Machine-learning estimates, not calculations

When cubic YPo (100)/tetragonal AcOBr (001) is calculated with ML-r²SCAN+rVV10 (remark: this method failed a lab check: work of separation), the interfacial work of separation is 0.32 J/m².